These calculated values have been blurred a little, so none is exact

compound & symmetry & system & theory & remark & result \\
\hline
Si3N4 & P63/m & N-site C with an adjacent N vacancy carrying total charge 0, β-phase & approximate r2SCAN & In r2SCAN a form with the empty site further from the guest, or the host further rearranged, lies up to 0.4 eV below the lowest compact form; The program warned of excitonic_instability at the lowest form or on the highest hop, so an electronic state may not be the lowest; At the highest saddle the closed shell isn't the lowest electronic state & migration barrier (at least along [0 0 1]) 5.24 eV \\
AlAs & F-43m & vacancy-mediated Zr_Al (V_Al partner), q = -2, zinc-blende & approximate r2SCAN & - & migration barrier (in all three dimensions) 1.88 eV \\
diamond cubic Si & - & Ga on Si's site next to a vacancy of Si & approximate HSE06 & - & depth of the +1/0 level below the CBM 1.07 eV \\
alpha-Al2O3 & R-3c & complex of a C_O substitution and F replacing an O atom & approximate HSE06 & C_O–F_O(+7) has rearranged away from the named sites; C_O–F_O(+7) may not be converged; C_O(+6) may not be converged & binding energy (positive if they attract) (C_O(+6) + F_O(+1) → C_O–F_O(+7)) -2.28 eV \\